Machine-learning estimates for materials that may not exist:

ML-r²SCAN+rVV10 gives Rb2PuBr4 (Cmc21, No. 36) an estimated energy band gap of 0.00 eV.
ML-r²SCAN+rVV10 with HSE06 band edges predicts that Mo(110) on LaScO3(100) (orthorhombic perovskite structure) has a φ_Bn of 1.66 eV.
ML-r²SCAN+rVV10 with HSE06 band edges predicts that the cubic Co2MnSi(110)/hexagonal AlN(11-20) contact (remark: this method failed a lab check) has a φ_Bn of 2.87 eV.
ML-r²SCAN predicts that Pr2Mo17 (P63/mmc) has a bulk modulus B_0 of 207 GPa.
ML-r²SCAN+rVV10 gives monolayer SnS2 on Ag(110) an ideal work of separation (unrelaxed) of 0.93 J m-2.
ML-r²SCAN+rVV10 gives 1L-α-In2Se3 (tetrahedral In down) in contact with Fe(110) an ideal work of separation (unrelaxed) of 3.77 J m-2.
ML-r²SCAN+U gives CeMoO4Cl (P21/c, No. 14) (for T = 300 K) an isotopically pure lattice thermal conductivity of 1.44 W m⁻¹ K⁻¹.
ML-HSE06 + spin-orbit coupling gives the HgxZn1−xTe (x = 0.5)/InAs1−xPx (x = 0.875) heterojunction, coherently strained to (001)-oriented GaSb (remark: this method failed a lab check) a hole barrier from the first layer into the second layer of 0.49 eV.